Crystal  Space group  System  Functional  Result
RbMgN  P4₂/mmc, tetragonal  neutral N vacancy (V_N), N-rich conditions  ML-r²SCAN  formation enthalpy 2.18 eV
Ca2Mg3Mo2W3N10  R3  -  ML-rev-vdW-DF2  formation enthalpy -0.94 eV per atom